Estimates from a network trained on simulations for real and hypothetical materials:

Rh3Pd2 (R-3m) was studied in ML-DFT (r2SCAN), where its plasma frequency ωp equals 7.0 eV. CaPd2F6 (C2/c) was studied in ML-DFT (r2SCAN), where its bulk modulus B equals 50 GPa. Within ML-DFT (r2SCAN), YMgAg (P-62m) (remark: without LO-TO splitting) is found to have an ω_max(Γ) of 248 cm-1. Within ML-r2SCAN+rVV10, H5LiN2 (R-3m) is found to have a hole effective mass of 3.1 mₑ. Within ML-DFT (r2SCAN), RuCa2Pd (R-3m) is found to have a plasma frequency ωp of 3.6 eV. Within ML-r2SCAN with HSE06's shift, a-Si20.5Hf11.4Y7.5O32.2N28.5 (remark: a learned potential made the glass; this method failed a lab check) is found to have a predicted Tauc band gap of 4.0 eV. Within ML-DFT (r2SCAN), Nb2AlC/F-terminated diamond(001) is found to have an interfacial energy of -2.3 J m-2. K2Ce2CoO6 (C2/m) was studied in ML-r2SCAN+U, where its bulk modulus B equals 70 GPa.